## Sc$_3$CuO$_6$ in P$\bar{1}$
ML-r2SCAN meta-GGA results
m$_e$*: 2.66 m₀

## Ir$_2$SnO$_6$ in P2$_1$/c, (1 1 $\bar{1}$)-oriented surface
ML-r2SCAN meta-GGA results
electron work function: 5.90 eV

## ordered ZnTe$_{0.0625}$S$_{0.9375}$ in C2/m, (1 1 1)-oriented surface
ML-r2SCAN+rVV10 results
specific surface energy: 0.64 J/m2

## V2In2SbP3O16 in C2/m
ML-r2SCAN+U results
m$_e$*: 10.4 m₀

## ordered Mg$_{0.125}$Cd$_{0.875}$Te$_{0.75}$Se$_{0.25}$ in R3m, (11$\bar{2}$3)-oriented surface
ML-r2SCAN+rVV10 results
valence band maximum below the vacuum level: 5.56 eV

## Ga$_3$Sb$_{10}$As$_6$Ir$_5$ in P1
ML-r2SCAN meta-GGA results
κ$_L$ (avg., isotopically pure, 300 K, r2SCAN-BTE): 11.7 W/(m·K)

## Co(0001)/CaO(110) (rock salt type)
ML-r2SCAN+rVV10 with HSE06 band edges results
E$_c$ − E$_F$ at the interface: 2.04 eV

## LiGdIrSb in F-43m
ML-r2SCAN meta-GGA results
estimated bandgap energy: 0.78 eV

## TiSe$_2$(0001) [P$\bar{3}$m1]/B$_4$C(010) [Cm] contact
ML-r2SCAN+rVV10 with HSE06 band edges results
remark: this method failed a lab check
E$_c$ − E$_F$ at the interface: 2.26 eV

## Cu(111) [Fm$\bar{3}$m]/CaSe(100) [Fm$\bar{3}$m] contact
ML-r2SCAN+rVV10 with HSE06 band edges results
remark: this method failed a lab check
E$_c$ − E$_F$ at the interface: 0.81 eV

## In$_{0.125}$Al$_{0.0625}$Ga$_{0.8125}$As/InAs interface (substrate: InP(110))
ML-HSE06 with spin–orbit coupling results
remark: this method failed a lab check
ΔE$_v$ (In$_{0.125}$Al$_{0.0625}$Ga$_{0.8125}$As relative to InAs): -0.13 eV

## Pb$_3$TiO$_5$ in Pmmn
ML-r2SCAN meta-GGA results
clamped-ion permittivity ε$_∞$ computed with the r2SCAN functional: 5.40

## MgHfGe$_3$O$_9$ in R$\bar{3}$
ML-r2SCANh results
formation enthalpy: -2.42 eV atom⁻¹

## SiO$_2$ in I$\bar{4}$2d, Ge on the Si site
ML-DD-RSH-CAM results
remark: further charges may be stable
ε(0/-) − E$_v$: 9.18 eV

## Li8V7Cu5O24 in C2/m, (001) surface, from the bulk band edges
ML-r2SCAN+U+rVV10 results
valence band maximum below the vacuum level: 5.15 eV

## CdS(0001)B [P6$_3$mc]/ZnTiO$_3$(10$\bar{1}$4) [R$\bar{3}$] heterointerface, fit 2
ML-r2SCAN+rVV10 with HSE06 band edges results
ΔE$_v$ (CdS relative to ZnTiO$_3$): 1.75 eV

## amorphous B$_2$O$_3$–SiO$_2$–Ta$_2$O$_5$–P$_2$O$_5$ (25.4 mol% B$_2$O$_3$, 50.7 mol% SiO$_2$, 17.9 mol% Ta$_2$O$_5$, 6 mol% P$_2$O$_5$)
ML-r2SCAN+rVV10 results
remark: a learned potential made the glass
formation energy: -2.77 eV atom⁻¹

## MgCr$_2$O$_4$ in Pmmn
ML-HSE06 hybrid DFT results
high-frequency dielectric constant: 3.93

## amorphous Si$_{0.94}$Zn$_{0.06}$O$_{0.2}$N$_{1.16}$
ML-r2SCAN with HSE06's shift results
remark: a learned potential made the glass; this method failed a lab check
estimated Tauc gap: 4.49 eV

## Pt(111) on PbWO4(001) (scheelite structure)
ML-r2SCAN+rVV10 results
remark: this method failed a lab check
work of separation: 0.77 J/m2

## amorphous Ta67N15Al13Si5 oxide
ML-r2SCAN+rVV10 results
remark: a learned potential made the glass
Young's modulus (Y): 87 GPa

## ordered AgGa$_{0.5}$Al$_{0.5}$Se$_2$ in I$\bar{4}$, Ga on the Al site, in the growth that favours it most
ML-r2SCAN+rVV10 with HSE06 band edges results
remark: further charges may be stable
E$_{form}$ (E$_F$ at midgap): -0.01 eV

## Sr(111)/YOF(0001) (rhombohedral oxyfluoride type)
ML-r2SCAN+rVV10 results
remark: this method failed a lab check
work of separation: 0.42 J/m2

## Pb$_5$Tl$_5$O$_{14}$ in P1, H interstitial, in the growth that favours it most
ML-r2SCAN with HSE06 band edges results
remark: further charges may be stable
E$_{form}$ (E$_F$ at midgap): 0.21 eV

## Co$_2$SbTe$_2$ in P6$_3$/mmc, (10$\bar{1}$2)-oriented surface
ML-r2SCAN+rVV10 results
electron work function: 4.76 eV

## amorphous Mo63Zn37 oxide
ML-r2SCAN+rVV10 results
remark: a learned potential made the glass
ρ: 5.14 g cm⁻³

## AlSb in F-43m
ML-r2SCAN meta-GGA results
κ$_L$ (avg., isotopically pure, 300 K, r2SCAN-BTE): 61 W/(m·K)

## amorphous Si$_{0.75}$H$_{0.25}$ (mass density 2.146 g cm⁻³)
ML-r2SCAN+rVV10 results
remark: a learned potential made the glass
formation energy: 0.23 eV atom⁻¹

## cubic Yb$_2$O$_3$, (1 1 1)-oriented surface, from the bulk band edges
ML-HSE06 hybrid DFT results
valence band maximum below the vacuum level: 6.59 eV

## Cs$_2$SiS$_3$ in P2$_1$/c, (1 0 0)-oriented surface
ML-r2SCAN meta-GGA results
specific surface energy: 0.14 J/m2

## CsRbTh4As6 in P-3m1
ML-r2SCAN meta-GGA results
G: 24.9 GPa

## HfH$_2$ on 6H-SiC(0001)
ML-r2SCAN meta-GGA results
interfacial energy γ: 1.93 J/m2